A fitted model's guesses for materials that may not exist (not calculations):

a-Co49Nb18Si19W14 / ML-r2SCAN (remark: a learned potential made the glass) / formation energy -0.09 eV/atom
melt-quenched amorphous As29Se53Si18 / ML-r²SCAN+rVV10 (remark: a learned potential made the glass) / formation energy -0.20 eV/atom
melt-quenched amorphous Hf0.68La0.32OxNy (N/(N+O) = 0.37) / ML-r²SCAN+rVV10 (remark: a learned potential made the glass) / formation energy -2.96 eV/atom
melt-quenched amorphous Sc2O3-Ga2O3-SnO2 (29.1 mol% SnO2 and 15.4 mol% Ga2O3, balance Sc2O3) / ML-r²SCAN+rVV10 (remark: a learned potential made the glass) / formation energy -3.08 eV/atom
amorphous Zr80Ge20 oxide / ML-r²SCAN+rVV10 (remark: a learned potential made the glass) / formation energy -3.28 eV/atom
melt-quenched amorphous Si0.84Bi0.16O1.92 / ML-r²SCAN+rVV10 (remark: a learned potential made the glass) / formation energy -2.76 eV/atom
melt-quenched amorphous Si0.96Zr0.04O2 / ML-r²SCAN+rVV10 (remark: a learned potential made the glass) / formation energy -3.00 eV/atom
melt-quenched amorphous Al0.81Sr0.12Te0.07O1.475 / ML-r²SCAN+rVV10 (remark: a learned potential made the glass) / formation energy -3.09 eV/atom
melt-quenched amorphous Al2O3-CaO-SiO2 (31.7 mol% CaO and 24.5 mol% SiO2, balance Al2O3) / ML-r²SCAN+rVV10 (remark: a learned potential made the glass) / formation energy -3.23 eV/atom
melt-quenched amorphous Y0.85Ta0.15O1.65 / ML-r²SCAN+rVV10 (remark: a learned potential made the glass) / formation energy -3.72 eV/atom
melt-quenched amorphous La2O3-HfO2 (46 mol% La2O3, balance HfO2) / ML-r²SCAN+rVV10 (remark: a learned potential made the glass) / formation energy -3.75 eV/atom
melt-quenched amorphous Sc2O3-TiO2-Nb2O5-Ta2O5 (27.1 mol% Sc2O3, 16.3 mol% Nb2O5 and 11.6 mol% Ta2O5, balance TiO2) / ML-r²SCAN+rVV10 (remark: a learned potential made the glass) / formation energy -3.32 eV/atom